Estimates, from a fitted model

ML-estimated melting point [K]:
CeY4 | 1404
HfNb | 2139
Pt7Hf3 | 2368
tetragonal Li4H4Co (I4/m) | 819
monoclinic BaIn4 (C2/m) | 946
thallium(III) bromide | 427
cesium zinc trifluoride | 991
lithium tetrafluoroaluminate | 985